Surrogate-model predictions.

## hexagonal Zr<sub>5</sub>Al<sub>3</sub>C(10-10) on a cubic strontium manganite (110) substrate
ML-r2SCAN+rVV10 results
shortest film–substrate distance: 1.77 angstrom

## monoclinic HZO(001) [ferroelectric hafnia (100)] on a rhombohedral barium hexafluoronickelate(IV) (10-10) substrate
ML-r2SCAN+rVV10 results
shortest film–substrate distance: 2.17 angstrom